Properties predicted by machine learning for known or invented materials.

crystal; space group; method; predicted band gap Eg [eV]
La5Hf12In4IrRu; Amm2; ML-DFT-r2SCAN; 0.00